Estimates from a network trained on simulations

crystal & space group & system & functional & remark & result \\
\hline
C$_6$H$_8$ClCaLi$_2$ (100) & C2/c & from the bulk band edges & ML-DFT-HSE06 & - & valence band maximum below the vacuum level 5.50 eV \\
Tb$_2$Co$_2$Ga (061) & Cmmm & - & ML-DFT-r2SCAN & - & work function Φ 3.51 eV \\
I41md TaAs(001) on P63mc BeO(10-10) & - & - & ML-r²SCAN+rVV10 with HSE06 band edges & this method failed a lab check & E$_c$ − E$_F$ at the interface 4.65 eV \\
Si$_3$Ge–a-Ti$_{0.8}$Al$_{0.2}$O$_{1.9}$ interface & - & - & ML-r²SCAN with hybrid band edges & a learned potential made the glass; this method failed a lab check & conduction band offset (Ti$_{0.8}$Al$_{0.2}$O$_{1.9}$ relative to Si$_3$Ge) 0.40 eV \\
lanthanum (001) coating on Zr-terminated strontium zirconate (101) & - & - & ML-r²SCAN+rVV10 & this method failed a lab check & W$_{sep}$ 1.68 J/m^2 \\
Cd$_3$MoN$_4$ & I$\bar{4}$2m & - & ML-DFT-r2SCAN & - & hole effective mass m$_p$* 1.10 m_0 \\
NiZrO$_3$ & R$\bar{3}$ & - & ML-GW (G0W0@r²SCAN) & - & estimated energy band gap 4.47 eV \\
Fr$_2$MgTiPbO$_6$ & P2$_1$/m & - & ML-DFT-r2SCAN & - & hole effective mass m$_p$* 4.5 m_0 \\
La$_{27}$Al$_{7.8}$Si$_{4.3}$O$_{60.9}$ glass & - & - & ML-DFT-HSE06 & a learned potential made the glass & estimated bandgap energy with band tails included 5.12 eV \\
Zr$_{15}$Zn$_4$Cd$_6$O$_{40}$ & Pm$\bar{3}$m & at 300 K & ML-DFT-r2SCAN & - & isotopically pure lattice thermal conductivity 4.1 W/mK \\
Ge$_{27.42}$Te$_{5.35}$La$_{0.67}$O$_{66.56}$ glass & - & - & ML-r²SCAN+rVV10 & a learned potential made the glass & density 4.16 g/cc \\
Al0.9375Ga0.0625As0.6875P0.3125/Al0.5Ga0.5As on GaAs0.1875P0.8125(001) & - & - & ML-HSE06+SOC & this method failed a lab check & conduction band offset (Al$_{0.5}$Ga$_{0.5}$As relative to Al$_{0.9375}$Ga$_{0.0625}$As$_{0.6875}$P$_{0.3125}$) 0.29 eV \\